Ti3Sn (space group P42/n), (100) surface | ML-GGA-PBEsol | specific surface energy: 1.78 J/m²
P4₂/mnm GeO₂(101)/Fm3̄m LiCl(100) | ML-r2SCAN+rVV10 with HSE06 band edges | ΔEv (GeO₂ relative to LiCl): -0.38 eV